Approximate values from a learned model for possibly hypothetical materials

ML-DFT (r2SCAN) run on Tl3HCl4 in Pmn21, (110) surface finished: VBM depth below vacuum = 6.2 eV
ML-r²SCAN+rVV10 run on MgMnTeSe(112̄0) surface in R3m finished: VBM depth below vacuum = 5.7 eV